To the reader: each result here is what a machine-learned model estimates the named functional would give, not a calculation or measurement. Some random noise has been added.

Question: For the nearest-neighbour configuration of an interstitial Cl atom and an extra Ni atom between lattice sites in Si (Fd-3m), what is the binding energy (separated minus paired, all defects neutral) in ML-HSE06? Answer: 0.58 eV.
In the case of the Na_i defect bound to the dopant-decorated vacancy B4V in silicon, the incremental binding energy (separate cluster and interstitial minus the combined complex, all neutral) from ML-HSE06 is about 3.41 eV.
In ML-HSE06, the trapping energy (energy released when the neutral cluster binds one more neutral interstitial) associated with interstitial Zr attached to a single P2V defect in germanium is about 3.3 eV.
Entry for the 1NN complex of C at an interstitial site with Cl on a host lattice site in silicon (remark: all defects neutral): ML-HSE06 binding energy = 2.31 eV.
Note that the ML-HSE06 pairwise binding energy for the 1NN complex of one S atom in an interstitial position with Co occupying one Si site in SiGe (F-43m) (remark: all defects neutral) is 1.59 eV.
For a system consisting of the vacancy-centred AlSbV cluster in germanium, the ML-HSE06 vacancy-dopant cluster binding energy (amount by which the neutral cluster lies below all its isolated neutral parts) is 2.5 eV.
Evaluating the pair binding energy (neutral charge states, negative if unbound) for one S atom in an interstitial position adjacent to an interstitial Pd atom in germanium with ML-HSE06 gives about 0.8 eV.
The ML-HSE06 functional places the pair binding energy for an extra Mn atom between lattice sites immediately neighbouring one W atom in place of a host Ge atom in germanium (remark: all defects neutral) at about 2.09 eV.
For substitutional Cu on the Si site with As on the Si sublattice as its nearest neighbour in SiGe (remark: all defects neutral), the pairwise binding energy at the ML-HSE06 level of theory is 1.30 eV.
With the ML-HSE06 functional, the interstitial-to-cluster binding energy for a complex of one vacancy and three P on adjoining lattice sites in germanium with an extra Au atom between lattice sites attached (remark: all defects neutral) works out to 4.5 eV.
In this work, the pair stabilization energy (energy saved by combining two neutral defects into a neutral complex) for the Mg-on-Ge substitution directly beside an interstitial Pt atom in SiGe, ordered as zinc blende (the real alloy is random) at the ML-HSE06 level is 3.21 eV.
For the binding energy (separated minus paired, all defects neutral) of the Cu-on-Ge substitution adjacent to the As_Ge substitutional defect in SiGe, ML-HSE06 yields about 0.9 eV.
For interstitial N attached to a vacant site bordered by two Si in substitutional positions in Ge (Fd-3m), we find the ML-HSE06 trapping energy (energy released when the neutral cluster binds one more neutral interstitial) to be 4.14 eV.
When the Se-on-Ge substitution next to Fe at a site normally held by Si in SiGe, ordered as zinc blende (the real alloy is random) (remark: all defects neutral) is treated with ML-HSE06, the defect-pair binding energy is about 2.29 eV.
Here the total neutral-cluster binding energy for a dopant-vacancy complex of composition Sn3AlV in silicon is given by ML-HSE06 as 4.24 eV.
Our ML-HSE06 estimate of the neutral-pair binding energy for Ru substituting for Ge and an interstitial Co atom in adjacent positions in the SiGe (F-43m) lattice is 1.86 eV.
